Estimated by a model fitted to DFT

compound, symmetry, case, theory, remark, (3+/2+) triple donor level above the valence band [eV]
monoclinic HfO2, P21/c, Br on O's site next to interstitial N, surrogate HSE06, shallow levels aren't counted, 1.71